ML-r2SCAN with HSE06's shift gives HfAlOxNy glass (Hf:Al = 80:20, O:N = 78:22) (remark: a learned potential made the glass; this method failed a lab check) a predicted optical gap E_opt from Tauc extrapolation of 4.0 eV.

ML-r2SCAN with HSE06's shift gives Si₀.₉₁Zn₀.₀₉O₁.₉₁ glass (remark: a learned potential made the glass; this method failed a lab check) a predicted optical gap E_opt from Tauc extrapolation of 6.2 eV.

ML-r2SCAN with HSE06's shift predicts that Ge₀.₂₅Si₀.₂₃S₀.₅₂ glass (remark: a learned potential made the glass; this method failed a lab check) has a predicted optical gap E_opt from Tauc extrapolation of 1.5 eV.

ML-r2SCAN with HSE06's shift predicts that Ge₀.₆₁Al₀.₃₉O₁.₈₀₅ glass (remark: a learned potential made the glass; this method failed a lab check) has a predicted optical gap E_opt from Tauc extrapolation of 4.5 eV.

ML-r2SCAN with HSE06's shift gives Nb₀.₅₁Y₀.₂₅Ge₀.₂₄O₂.₁₃ glass (remark: a learned potential made the glass; this method failed a lab check) a predicted optical gap E_opt from Tauc extrapolation of 4.5 eV.

ML-r2SCAN with HSE06's shift gives Si₀.₃₅Se₀.₃₂S₀.₃₃ glass (remark: a learned potential made the glass; this method failed a lab check) a predicted optical gap E_opt from Tauc extrapolation of 2.9 eV.

ML-r2SCAN with HSE06's shift predicts that amorphous Al72Bi28 oxide (remark: a learned potential made the glass; this method failed a lab check) has a predicted optical gap E_opt from Tauc extrapolation of 4.0 eV.

ML-r2SCAN with HSE06's shift gives Ta₀.₈₅Ti₀.₁₅O₂.₄₂₅ glass (remark: a learned potential made the glass; this method failed a lab check) a predicted optical gap E_opt from Tauc extrapolation of 4.5 eV.

ML-r2SCAN with HSE06's shift gives Hf₀.₀₅Si₀.₀₉Te₀.₆₈Se₀.₁₈ glass (remark: a learned potential made the glass; this method failed a lab check) a predicted optical gap E_opt from Tauc extrapolation of 0.7 eV.

ML-r2SCAN with HSE06's shift gives Ti₀.₄₈Nb₀.₃₉Si₀.₁₃O₂.₁₉₅ glass (remark: a learned potential made the glass; this method failed a lab check) a predicted optical gap E_opt from Tauc extrapolation of 4.1 eV.

ML-r2SCAN with HSE06's shift predicts that LaSiOxNy glass (La:Si = 61:39, O:N = 84:16) (remark: a learned potential made the glass; this method failed a lab check) has a predicted optical gap E_opt from Tauc extrapolation of 4.4 eV.

ML-r2SCAN with HSE06's shift predicts that Al₀.₇₈Y₀.₁B₀.₀₇Ge₀.₀₅O₁.₅₂₅ glass (remark: a learned potential made the glass; this method failed a lab check) has a predicted optical gap E_opt from Tauc extrapolation of 5.5 eV.

ML-r2SCAN with HSE06's shift gives amorphous Si57Al28La15 oxide (remark: a learned potential made the glass; this method failed a lab check) a predicted optical gap E_opt from Tauc extrapolation of 6.6 eV.

ML-r2SCAN with HSE06's shift gives Si₀.₅₄Al₀.₂₉Ti₀.₁₇O₁.₈₅₅ glass (remark: a learned potential made the glass; this method failed a lab check) a predicted optical gap E_opt from Tauc extrapolation of 4.5 eV.

ML-r2SCAN with HSE06's shift predicts that amorphous Mg36Si36B28 oxide (remark: a learned potential made the glass; this method failed a lab check) has a predicted optical gap E_opt from Tauc extrapolation of 6.5 eV.

ML-r2SCAN with HSE06's shift predicts that SnBOxNy glass (Sn:B = 79:21, O:N = 42:58) (remark: a learned potential made the glass; this method failed a lab check) has a predicted optical gap E_opt from Tauc extrapolation of 1.9 eV.